Within ML-HSE06, S on W's site in W3S2O4 (P-6m2) (remark: further charges may be stable) is found to have a (+/0) thermodynamic transition level above the valence band edge of 0.45 eV. Within ML-HSE06, an oxygen vacancy in CdVO5SeF (Pbca, orthorhombic) (remark: further charges may be stable) is found to have a (+/0) thermodynamic transition level above the valence band edge of 2.62 eV. A sulfur vacancy in Mo4GaCs5S16 (C2/c, monoclinic) was studied in ML-r2SCAN with HSE06 band edges (remark: further charges may be stable), where its (+/0) thermodynamic transition level above the valence band edge equals 1.36 eV. Within ML-HSE06, tin at the gallium position in Ga2O3 (R-3c, rhombohedral) (remark: further charges may be stable) is found to have a (+/0) thermodynamic transition level above the valence band edge of 4.62 eV. Within ML-DD-RSH-CAM, Eu on Pb's site in PbO (P4/nmm) (remark: further charges may be stable) is found to have a (+/0) thermodynamic transition level above the valence band edge of 1.33 eV. Within ML-r2SCAN with HSE06 band edges, an interstitial hydrogen atom in Zr3N4 (I-43d, cubic) (remark: further charges may be stable) is found to have a (+/0) thermodynamic transition level above the valence band edge of 1.57 eV. Within ML-r2SCAN with HSE06 band edges, Cl on O's site in AuOF (R-3) (remark: further charges may be stable) is found to have a (+/0) thermodynamic transition level above the valence band edge of 2.16 eV. Within ML-r2SCAN with HSE06 band edges, strontium at the silver position in TaAgO3 (R-3c, rhombohedral) (remark: further charges may be stable) is found to have a (+/0) thermodynamic transition level above the valence band edge of 3.39 eV. Within ML-DD-RSH-CAM, ytterbium at the magnesium position in ordered Hg0.5Mg0.5S (Pna2_1, orthorhombic) (remark: further charges may be stable) is found to have a (+/0) thermodynamic transition level above the valence band edge of 2.00 eV. An interstitial lithium atom in LaN (Fm-3m, cubic) was studied in ML-HSE06 (remark: further charges may be stable), where its (+/0) thermodynamic transition level above the valence band edge equals 0.72 eV. Within ML-r2SCAN with HSE06 band edges, interstitial zinc in Zn4NiO5 (I-4m2, tetragonal) (remark: further charges may be stable) is found to have a (+/0) thermodynamic transition level above the valence band edge of 2.24 eV. Titanium at the silver position in AgLiS (Cmme, orthorhombic) was studied in ML-HSE06 (remark: further charges may be stable), where its (+/0) thermodynamic transition level above the valence band edge equals 1.55 eV. Within ML-r2SCAN+rVV10 with HSE06 band edges, aluminum at the magnesium position in ordered Hg0.25Mg0.75Se (Pmn2_1, orthorhombic) (remark: further charges may be stable) is found to have a (+/0) thermodynamic transition level above the valence band edge of 2.45 eV. An oxygen vacancy in La5Sr3Li3O12 (Pm, monoclinic) was studied in ML-HSE06 (remark: further charges may be stable), where its (+/0) thermodynamic transition level above the valence band edge equals 4.04 eV. O vacancy in TlCdB5O10 (C2/m) was studied in ML-DD-RSH-CAM (remark: further charges may be stable), where its (+/0) thermodynamic transition level above the valence band edge equals 3.66 eV. Mo on Al's site in GaAlF6 (R-3) was studied in ML-HSE06 (remark: further charges may be stable), where its (+/0) thermodynamic transition level above the valence band edge equals 4.78 eV. Within ML-HSE06, O on As's site in Zn13InAsS13 (R3) (remark: further charges may be stable) is found to have a (+/0) thermodynamic transition level above the valence band edge of 1.80 eV. Within ML-HSE06, interstitial oxygen in NbInO4 (P2/c, monoclinic) (remark: further charges may be stable) is found to have a (+/0) thermodynamic transition level above the valence band edge of 1.22 eV. Interstitial Li in AgAuTeS3 (P21/m) was studied in ML-HSE06 (remark: further charges may be stable), where its (+/0) thermodynamic transition level above the valence band edge equals 0.53 eV. Within ML-HSE06, antisite selenium on the cobalt sublattice in Co3CdSe4 (P-43m, cubic) (remark: further charges may be stable) is found to have a (+/0) thermodynamic transition level above the valence band edge of 0.52 eV. Within ML-DD-RSH-CAM, an oxygen vacancy in KBO2 (Pna2_1, orthorhombic) (remark: further charges may be stable) is found to have a (+/0) thermodynamic transition level above the valence band edge of 5.62 eV. Within ML-HSE06, Ir on P's site in NaP (P212121) (remark: further charges may be stable) is found to have a (+/0) thermodynamic transition level above the valence band edge of 0.30 eV. In on Zn's site in CdZnSe2 (P-4m2) was studied in ML-HSE06 (remark: further charges may be stable), where its (+/0) thermodynamic transition level above the valence band edge equals 1.84 eV. Fluorine at the oxygen position in In2BaO4 (P2_1/c, monoclinic) was studied in ML-HSE06 (remark: further charges may be stable), where its (+/0) thermodynamic transition level above the valence band edge equals 2.69 eV. Cu vacancy in K3RbCu4Se3S (Cmcm) was studied in ML-r2SCAN+rVV10 with HSE06 band edges (remark: further charges may be stable), where its (+/0) thermodynamic transition level above the valence band edge equals 0.05 eV. Iodine at the selenium position in CsAs2Se3 (Pnma, orthorhombic) was studied in ML-HSE06 (remark: further charges may be stable), where its (+/0) thermodynamic transition level above the valence band edge equals 1.33 eV. Magnesium at the copper position in AlZn2CuS4 (I-42m, tetragonal) was studied in ML-HSE06 (remark: further charges may be stable), where its (+/0) thermodynamic transition level above the valence band edge equals 3.04 eV. Interstitial Li in KH (Fm-3m) was studied in ML-DD-RSH-CAM (remark: further charges may be stable), where its (+/0) thermodynamic transition level above the valence band edge equals 6.11 eV. Fluorine at the sulfur position in NdTlS2 (R-3m, rhombohedral) was studied in ML-r2SCAN+rVV10 with HSE06 band edges (remark: further charges may be stable; 4f levels left out), where its (+/0) thermodynamic transition level above the valence band edge equals 1.96 eV. Within ML-r2SCAN with HSE06 band edges, interstitial N in Ce2NBr3 (I41/a) (remark: further charges may be stable) is found to have a (+/0) thermodynamic transition level above the valence band edge of 1.14 eV. Iron at the magnesium position in ZnHgMg2Se4 (I-42m, tetragonal) was studied in ML-r2SCAN+rVV10 with HSE06 band edges (remark: further charges may be stable), where its (+/0) thermodynamic transition level above the valence band edge equals 0.92 eV. Within ML-DD-RSH-CAM, interstitial H in Y2W3O12 (Pbcn) (remark: further charges may be stable) is found to have a (+/0) thermodynamic transition level above the valence band edge of 6.09 eV.